formula; symmetry; method; energy of the lowest non-ferromagnetic order relative to the ferromagnetic state [meV per magnetic atom]
orthorhombic Cr10Fe10O29; Pmmm; ML-DFT (r2SCAN); -192